All values below are estimates from a machine-learned model of what the named method would give, not calculations or measurements. Some random noise has been added.

The short answer is that the estimated r2SCAN minimum segregation energy (interface minus semiconductor interior, at the most favourable site) for one Pd atom in an interstitial position at an interface site in the amorphous Sc0.9Hf0.1O1.55/Si(001) stack (remark: an idealized interface; a learned potential made the glass) is -0.75 eV.
In estimated r2SCAN, the dopant segregation energy (best interface site relative to the semiconductor interior, negative if the interface is preferred) associated with Ga at a site normally held by Si at the interface that SiGe(001) forms with LaGe (remark: an idealized interface) is -0.7 eV.
For an extra Zn atom between lattice sites at the interface of Mo3Ge (A15) on Si(111) (remark: an idealized interface), the segregation energy per atom (most stable interface position minus a position inside the semiconductor) expected from estimated r2SCAN is -2.0 eV.
Estimated dopant segregation energy (best interface site relative to the semiconductor interior, negative if the interface is preferred) for interstitial Ti at the interface of Ge(001) with an overlayer of NbB2 (remark: an idealized interface) (estimated r2SCAN): about -3.11 eV.
For C occupying one Si site at the NbO/Si(111) interface (remark: an idealized interface), the estimated r2SCAN dopant segregation energy (best interface site relative to the semiconductor interior, negative if the interface is preferred) is -0.6 eV.
When Be on a host lattice site at the buried interface of Zr2Si (relaxed from COD 2310931)-covered SiGe(001) (remark: an idealized interface) is treated with estimated r2SCAN, the minimum segregation energy (interface minus semiconductor interior, at the most favourable site) is -1.08 eV.
When Al on a host lattice site at the boundary between Si3Ge(001) and a film of amorphous Al2O3 (remark: an idealized interface; a learned potential made the glass) is treated with estimated r2SCAN, the interface segregation energy (referenced to the dopant inside the semiconductor, negative if the best interface site attracts it) is -1.5 eV.
